Within an ML model of a learned potential, a-Mg0.58Ta0.42O1.63 is found to have a density (d) of 5.65 g/cc.